Estimates from a network trained on simulations for real and hypothetical materials (not calculations).

| Crystal | Symmetry | System | Method | Remark | Result |
|---|---|---|---|---|---|
| junction between In0.6875Al0.3125P and AlAs (substrate: InP(001)) | - | - | ML-HSE06 with spin–orbit coupling | this method failed a lab check | conduction band offset ΔE_c (positive if lower in In0.6875Al0.3125P) -0.09 eV |
| V3B2 | #65 | - | ML-DFT (r2SCAN) | - | shear modulus μ 207 GPa |
| orthorhombic PbZrO3(011)/rhombohedral CuAlO2(01-12) | - | - | ML-r²SCAN+rVV10 with HSE06 band edges | - | valence band offset ΔE_v (positive if lower in CuAlO2) -1.24 eV |
| WRh3/InGaAs2(110) Schottky contact | - | - | ML-r²SCAN with HSE06 band edges | this method failed a lab check | Schottky barrier Φ_n -0.05 eV |
| Na2LiMgB6C6 | #146 | - | ML-DFT (r2SCAN) | - | bulk modulus K 140 GPa |
| Sc2FeZn | #123 | - | ML-DFT (r2SCAN) | - | shear modulus μ 37.1 GPa |
| KLaCaWO6 | C2/m | - | ML-hybrid DFT (HSE06) | - | electronic dielectric constant 3.66 |
| amorphous Y0.44Si0.36Al0.14Ti0.06O1.24N0.31 | - | - | ML-hybrid DFT (HSE06) | a learned potential made the glass | estimated gap with tail states 3.99 eV |
| Ga3Al on amorphous ZrO2 | - | - | ML-DFT (r2SCAN) | a learned potential made the glass; this method failed a lab check | effective work function 3.81 eV |
| junction between In0.3125Ga0.6875As and InAs (substrate: Al0.5Ga0.5As(001)) | - | - | ML-HSE06 with spin–orbit coupling | this method failed a lab check | valence band offset ΔE_v (positive if lower in InAs) -0.21 eV |
| CaSb2O4 | #135 | oxygen monovacancy | ML-r²SCAN with HSE06 band edges | further charges may be stable | (+1/0) level relative to the valence band maximum 2.01 eV |
| BaLa4ON4 | #87 | - | ML-DFT (r2SCAN) | - | effective mass of a hole (m*_h) 0.86 m₀ |